Crystal	Symmetry	System	Functional	Remark	Result
monoclinic IrMo$_{2}$Sc$_{6}$N$_{10}$	P2$_{1}$, No. 4	-	ML-r²SCAN+rVV10	-	shear modulus 132 GPa
hexagonal MnFe$_{3}$Ni$_{2}$Ge$_{3}$Pt$_{3}$ (10$\bar{1}$0) surface	P$\bar{6}$m2, No. 187	-	ML-DFT (r2SCAN)	-	adsorption energy of O by r2SCAN -0.05 eV
WCu on an a-HfO$_{2}$ substrate, interfacial oxygen 4.5 nm⁻²	-	-	ML-DFT (r2SCAN)	a learned potential made the glass	unrelaxed work of separation 2.85 J/m²
rhombohedral Na$_{9}$Be$_{3}$B$_{11}$O$_{24}$	R3, No. 146	-	ML-DFT (r2SCAN)	without LO-TO splitting	top optical phonon 1487 cm⁻¹
Im-3m Ta(110) on R-3m CuGaO2(01-12)	-	-	ML-r²SCAN+rVV10 with HSE06 band edges	this method failed a lab check	electron barrier 0.80 eV
C12H20	P-1	-	ML-r²SCAN+rVV10	-	bulk modulus 12.4 GPa
cubic zinc sulfide (331) surface	F$\bar{4}$3m, No. 216	-	an ML model of the study of adsorption in HSE06 (starting from r²SCAN's structures)	-	adsorption energy of O by HSE06 2.46 eV
junction between SrSnO$_{3}$ and YInO$_{3}$ on a (001) SrTiO$_{3}$ substrate	-	-	an ML model of a dielectric-dependent hybrid + SOC	this method failed a lab check	electron barrier from the first layer into the second 1.19 eV
trigonal SnGa$_{2}$ (10$\bar{1}$1) surface	P$\bar{3}$m1, No. 164	-	ML-r²SCAN+rVV10	-	work function 4.22 eV
tetragonal Cu$_{2}$Pt$_{9}$Co (101) surface	P4/mmm, No. 123	-	ML-DFT (r2SCAN)	-	work function 5.11 eV
Ir$_{3}$Ca on an a-HfSiO$_{4}$ substrate	-	-	ML-DFT (r2SCAN)	a learned potential made the glass; this method failed a lab check	effective work function 3.88 eV
monoclinic Ti$_{7}$Cl$_{16}$	P2$_{1}$/c, No. 14	-	ML-hybrid DFT (HSE06)	-	predicted band gap 1.10 eV
BaSr3F8	Pm-3m	(111) surface, from the bulk band edges	ML-hybrid DFT (HSE06)	-	ionization potential 9.09 eV
CrNiIr2	I4/mmm	-	ML-DFT (r2SCAN)	-	energy of formation -0.13 eV per atom
monoclinic Cu$_{3}$Mg$_{3}$LaBa$_{2}$O$_{11}$ (001) surface	C2/c, No. 15	from the bulk band edges	ML-DFT (r2SCAN)	-	ionization potential 4.90 eV
orthorhombic InYS$_{3}$	Cmc2$_{1}$, No. 36	-	ML-r²SCAN and r²SCAN+rVV10	-	static permittivity 10.8
Nb(110) on Ni2B(112) (CuAl2 structure)	-	-	ML-r²SCAN+rVV10	this method failed a lab check	work of separation 4.71 J/m²
orthorhombic VBiS$_{4}$ (100) surface	I222, No. 23	-	ML-r²SCAN+rVV10	-	ionization potential 6.28 eV
monoclinic Ga$_{2}$Al$_{4}$Ta$_{3}$Li$_{3}$N$_{12}$ (101) surface	P2$_{1}$, No. 4	-	ML-DFT (r2SCAN)	-	ionization potential 5.11 eV
tetragonal Cu$_{6}$In$_{3}$Zn$_{4}$Hf$_{2}$Si$_{2}$ (114) surface	I4/mmm, No. 139	-	ML-DFT (r2SCAN)	-	surface energy 1.31 J/m²
löllingite (iron diarsenide)	-	Ge replacing As (Ge$_{As}$), growth conditions giving the lowest defect formation energy	ML-r²SCAN with HSE06 band edges	further charges may be stable	formation energy with Fermi level in mid gap 0.72 eV
tetragonal RuMnYSi$_{2}$ (001) surface	I$\bar{4}$m2, No. 119	-	ML-DFT (r2SCAN)	-	work function 2.59 eV
orthorhombic strontium zinc oxide	Cmcm, No. 63	-	ML-DFT (r2SCAN)	-	predicted band gap 2.57 eV
monoclinic Cu$_{2}$Ca$_{3}$Si$_{4}$O$_{14}$	C2/c, No. 15	-	ML-r²SCAN+rVV10	-	predicted band gap 1.00 eV
hexagonal Sn$_{4}$CsO$_{6}$I	P6/mmm, No. 191	-	ML-r²SCAN+rVV10	-	mean electron mass 0.53 electron masses
monoclinic silicon disulfide	P2$_{1}$/c, No. 14	N replacing S (N$_{S}$), growth conditions giving the lowest defect formation energy	ML-r²SCAN+rVV10 with HSE06 band edges	further charges may be stable	formation energy with Fermi level in mid gap 1.71 eV
triclinic C$_{4}$H$_{6}$F$_{4}$Li$_{2}$N$_{2}$O$_{11}$S$_{4}$	P$\bar{1}$, No. 2	F vacancy defect (Vac$_{F}$)	ML-hybrid DFT (HSE06)	further charges may be stable	transition level above valence band (0/-1) 4.17 eV
rhombohedral In$_{8}$Al$_{7}$Gd$_{3}$Te$_{7}$Se$_{7}$S$_{6}$	R3m, No. 160	Fe replacing Al (Fe$_{Al}$)	ML-r²SCAN+rVV10 with HSE06 band edges	further charges may be stable	transition level above valence band (0/-1) 0.43 eV
tetragonal TaHfN$_{2}$ (110) surface	P4/mmm, No. 123	-	ML-DFT (r2SCAN)	-	surface energy 1.42 J/m²
VTe$_{2}$ contact to single-layer SnO	-	-	ML-r²SCAN+rVV10 with HSE06 band edges	this method failed a lab check	electron barrier 2.52 eV
triclinic Fe$_{3}$Zr$_{2}$Hf$_{4}$Se$_{5}$O$_{10}$	P$\bar{1}$, No. 2	-	ML-r²SCAN+U	-	hole mass 6.8 m_e
monoclinic V$_{3}$Cd$_{2}$O$_{8}$	C2/m, No. 12	single V ↔ Cd site swap, charge: 0	ML-r²SCAN+U	-	energy to exchange two nearby atoms 1.48 eV